Estimated by a model fitted to DFT

film of ZrB₂ (10-11) on hexagonal Co (0001); surrogate r2SCAN+rVV10; interfacial work of separation: 4.1 J/m²
film of TaN (10-11) (P-6m2) on Co₂FeAl (110); surrogate r2SCAN+rVV10; interfacial work of separation: 4.2 J/m²
film of WP₂ (010) on B (01-12); surrogate r2SCAN+rVV10 (remark: this method failed a lab check: work of separation); interfacial work of separation: 3.5 J/m²
film of NiAs (10-10) on Nb (110); surrogate r2SCAN+rVV10; interfacial work of separation: 3.2 J/m²
film of ThIr₅ (10-10) on tetragonal HfO₂ (100); surrogate r2SCAN+rVV10 (remark: this method failed a lab check: work of separation); interfacial work of separation: 2.3 J/m²
film of FeF₂ (101) on MgF₂ (101); surrogate r2SCAN+rVV10; interfacial work of separation: 1.8 J/m²
film of MgB₂ (10-10) on CaCrO₄ (100); surrogate r2SCAN+rVV10 (remark: this method failed a lab check: work of separation); interfacial work of separation: 2.3 J/m²
Cmcm YGe(010) on Pm-3m ScAl3(100); surrogate r2SCAN+rVV10; interfacial work of separation: 3 J/m²
film of LaH₂ (110) on NdPt₂ (110); surrogate r2SCAN+rVV10; interfacial work of separation: 2.4 J/m²
film of Ta₅N₆ (0001) on YbHg (100); surrogate r2SCAN+rVV10; interfacial work of separation: 2.3 J/m²
film of Y₂Ge₂O₇ (001) on AcOBr (001); surrogate r2SCAN+rVV10; interfacial work of separation: 0.5 J/m²
film of K₂SO₄ (100) on MgO (100); surrogate r2SCAN+rVV10; interfacial work of separation: 0.4 J/m²
film of TiAl (110) on LuPd (110); surrogate r2SCAN+rVV10; interfacial work of separation: 2.4 J/m²
Pb (001)/rutile-type SiO₂ (110); surrogate r2SCAN+rVV10 (remark: this method failed a lab check: a work of adhesion's change between two substrates); interfacial work of separation: 0.5 J/m²
film of HfSi (001) on Y₃Ge₄ (001); surrogate r2SCAN+rVV10; interfacial work of separation: 2.1 J/m²
film of Pd₂B (110) on tetragonal MoO₂ (101); surrogate r2SCAN+rVV10; interfacial work of separation: 1.8 J/m²
Ce(111) on HfO2(001) (tetragonal zirconia structure); surrogate r2SCAN+rVV10 (remark: this method failed a lab check: a work of adhesion's change between two substrates); interfacial work of separation: 1.9 J/m²
film of Be (10-10) on MgWO₄ (110); surrogate r2SCAN+rVV10 (remark: this method failed a lab check: work of separation); interfacial work of separation: 1.2 J/m²
film of CdTe (110) on ScCl₃ (0001); surrogate r2SCAN+rVV10; interfacial work of separation: 0.1 J/m²
R-3m CsICl2(01-12) on P-6m2 GaSe(0001); surrogate r2SCAN+rVV10; interfacial work of separation: 0.2 J/m²
film of CoPt (001) on bcc W (100); surrogate r2SCAN+rVV10; interfacial work of separation: 5.3 J/m²
Pm-3m CoAl(110) on Cmcm CsCuO(100); surrogate r2SCAN+rVV10 (remark: this method failed a lab check: work of separation); interfacial work of separation: 0.9 J/m²
film of ScNi₂ (100) on CaZn₂As₂ (0001); surrogate r2SCAN+rVV10 (remark: this method failed a lab check: work of separation); interfacial work of separation: 2.4 J/m²
film of WC (10-10) on ZrTe (10-11); surrogate r2SCAN+rVV10; interfacial work of separation: 3.4 J/m²
film of LaCuO₃ (11-20) on CoSi₂ (110); surrogate r2SCAN+rVV10; interfacial work of separation: 4 J/m²
film of Na (110) on LiGa (111); surrogate r2SCAN+rVV10; interfacial work of separation: 0.6 J/m²
P21/c MoO2(10-1) on P63/mmc Co(10-11); surrogate r2SCAN+rVV10; interfacial work of separation: 2.3 J/m²
film of Pd₂Si (10-10) on ZnSiO₃ (110); surrogate r2SCAN+rVV10 (remark: this method failed a lab check: work of separation); interfacial work of separation: 1.5 J/m²
film of IrO₂ (100) on Mo₃B₂ (100); surrogate r2SCAN+rVV10; interfacial work of separation: 4.3 J/m²
Li (110)/RuB₂ (110); surrogate r2SCAN+rVV10 (remark: this method has passed no lab check, and failed one on pairs that react); interfacial work of separation: 2.7 J/m²
film of VIr₃ (110) on Fe₃C (010); surrogate r2SCAN+rVV10; interfacial work of separation: 5.7 J/m²
film of ZrB₂ (0001) on BiOCl (001); surrogate r2SCAN+rVV10 (remark: this method failed a lab check: work of separation); interfacial work of separation: 1.6 J/m²